Estimated by a model fitted to DFT

According to ML-r²SCAN+rVV10, a CuSe₂(010)/IrSi(101) stack has a work of separation W_sep of 1.3 J/m^2.
At the ML-r²SCAN+rVV10 level, a rhombohedral GeTe(11-20)/CuBS₂(101) stack shows a work of separation W_sep of 0.98 J/m^2.
At the ML-r²SCAN+rVV10 level, a Ti₈C₅(01-12)/AcOCl(001) stack (remark: this method failed a lab check: work of separation) shows a work of separation W_sep of 0.54 J/m^2.
At the ML-r²SCAN+rVV10 level, a Sr₂Nb₅O₉(001)/cubic CuI(100) stack (remark: this method failed a lab check: work of separation) shows a work of separation W_sep of 0.96 J/m^2.
According to ML-r²SCAN+rVV10, a MgAu(111)/In(110) stack has a work of separation W_sep of 1.58 J/m^2.
According to ML-r²SCAN+rVV10, a K₃Bi(0001)/SnS₂(0001) stack has a work of separation W_sep of 0.58 J/m^2.
According to ML-r²SCAN+rVV10, a ZrSi(010)/Hf₃Ge(100) stack has a work of separation W_sep of 3.27 J/m^2.
According to ML-r²SCAN+rVV10, a Hf₃Ge(100)/GeSe(001) stack (remark: this method failed a lab check: work of separation) has a work of separation W_sep of 2.75 J/m^2.
According to ML-r²SCAN+rVV10, a Pt₃Ge₂(100)/ZrGe(001) stack has a work of separation W_sep of 3 J/m^2.
At the ML-r²SCAN+rVV10 level, a MgAl₂O₄(100)/PbClF(001) stack shows a work of separation W_sep of 1.09 J/m^2.
At the ML-r²SCAN+rVV10 level, P6222 NbSi2(10-10) on Fm-3m Rb2Se(110) (remark: this method failed a lab check: work of separation) shows a work of separation W_sep of 0.97 J/m^2.
At the ML-r²SCAN+rVV10 level, a Sn(100)/BiNbO₄(010) stack (remark: this method failed a lab check: work of separation) shows a work of separation W_sep of 0.33 J/m^2.